# A fitted model's guesses (not calculations)

formula	symmetry	system	method	remark	result
La3CeSb2	Immm	-	ML-r2SCAN+rVV10	-	ΔEf -1.0 eV/atom
Si(001) contacted by TiH₂, with Ti segregated at the interface	-	-	ML-r2SCAN with HSE06 band edges	this method failed a lab check	electron Schottky barrier 0.3 eV
BaSrAlF₇	No. 13	absolute temperature 300 K	ML-r2SCAN	-	monoisotopic lattice thermal conductivity 1.2 W/mK
AgZnHoSe₃	No. 8	neutral V_Ag, Ag-rich limit	ML-r2SCAN+rVV10	-	formation energy 0.5 eV
Cs₄BaSn₃Se₉	No. 146	-	ML-r2SCAN+rVV10	-	effective mass of holes 5 m_0
C₁₀H₂₂O₄	No. 14	-	ML-HSE06	-	estimated bandgap 7.4 eV
Rh(001) deposited on Ta₂C(01−11)	-	-	ML-r2SCAN+rVV10	this method failed a lab check	ideal work of separation 5.2 J/m^2
MgCu₂(111) (Fd-3m)/Sb(0001) (R-3m) junction	-	-	ML-r2SCAN+rVV10	this method failed a lab check	ideal work of separation 1.4 J/m^2
ZnSi23	I-43m	-	ML-r2SCAN	-	ΔEf 0.1 eV/atom
ZnNi₉ (110)	No. 63	-	ML-r2SCAN	-	r2SCAN-calculated hydrogen adsorption energy ΔE_H -0.7 eV
Nb₅₇Ni₂₈La₁₅ metallic glass	-	-	ML-r2SCAN	a learned potential made the glass	formation energy 0.1 eV/atom
SrCa₂SbN (110)	No. 123	-	ML-r2SCAN	-	VBM depth below vacuum 1.9 eV
Zn₂CaAu₂Al₂O₅	No. 104	-	ML-r2SCAN	-	G-modulus 53 GPa
Pm-3m FeNi3(100) on P63/mmc MoS2(0001)	-	-	ML-r2SCAN+rVV10	this method failed a lab check	ideal work of separation 1.6 J/m^2
YbRe₂	No. 194	(Re_Yb + Yb_Re) defect complex, charge: 0	ML-r2SCAN	-	site-exchange energy for two neighboring atoms 4.2 eV
Zr₈Al₃	No. 2	(Al_Zr + Zr_Al) defect complex, charge: 0	ML-r2SCAN	-	site-exchange energy for two neighboring atoms 0.8 eV
SrCa₅O₆	No. 12	K_Ca, at the chemical potential limit most favorable to the defect	ML-r2SCAN with HSE06 band edges	further charges may be stable	midgap formation energy -0.5 eV
Li₂ZnW₂O₈	No. 2	N_O	an ML model of the study of a defect (r2SCAN, against HSE06's band edges)	further charges may be stable	defect formation energy E_f (EF at midgap, most favorable chemical potentials) 2.5 eV
ordered Mg₀.₅Zn₀.₅Te	No. 33	-	ML-HSE06	-	electronic dielectric constant 6.0
Sc4RuCu3	P4/mmm	(001) surface	ML-r2SCAN	-	surface energy σ 1.5 J/m^2
Ge/Si₀.₁₂₅Ge₀.₈₇₅ on a (001) Si₀.₅Ge₀.₅ substrate	-	-	ML-HSE06 with spin–orbit coupling	this method failed a lab check	Ec(Si₀.₁₂₅Ge₀.₈₇₅) - Ec(Ge) 0.0 eV
CaZn₂As₂(0001) (P-3m1) on an Al₄C₃(0001) (R-3m) substrate	-	-	ML-r2SCAN+rVV10 with HSE06 band edges	-	Ev(CaZn₂As₂) - Ev(Al₄C₃) 0.9 eV
Li₂In₂TeSe₃	No. 5	-	ML-r2SCAN	-	isotope-pure κph at room temperature, averaged over directions (BTE, r2SCAN) 5 W/mK
kesterite Ag₂ZnSnTe₄	-	Zn_Sn	ML-r2SCAN with HSE06 band edges	further charges may be stable	(0/-1) acceptor level above the valence band 0.1 eV
ScBr₂Cl	No. 12	-	ML-r2SCAN and r2SCAN+rVV10	-	low-frequency dielectric constant 7
amorphous SiO₂/HfO₂ with a mixed-oxide dipole layer (75% Sc, 25% Ra)	-	-	ML-r2SCAN	a learned potential made the glass; this method failed a lab check; the HfO2 is largely crystalline	threshold voltage shift -0.48 V
a-(HfO₂)₀.₅₃(TiO₂)₀.₂₇(GeO₂)₀.₂	-	-	ML-r2SCAN+rVV10	a learned potential made the glass	density ρ 7.0 g/cm3
LaGaZrO5	C2/c	O migration by the vacancy mechanism, charge: -2, path: the easiest	ML-HSE06 on a learned potential's paths	-	migration energy barrier 0.6 eV
O-terminated diamond(110) contacted by ScCu₂Ga	-	-	ML-r2SCAN	-	interfacial energy per unit area (γ_int) -2.8 J/m^2
CsLiUCl₆ (10-10)	No. 149	from the bulk band edges	ML-r2SCAN+rVV10	-	VBM depth below vacuum 5.8 eV
bilayer MgPO3	-	-	ML-r2SCAN+rVV10	this method failed a lab check	W_sep 0.29 J/m^2
SrTe	No. 63	Teᵢ	an ML model of the study of a defect (r2SCAN+rVV10, against HSE06's band edges)	further charges may be stable	defect formation energy E_f (EF at midgap, most favorable chemical potentials) 1.7 eV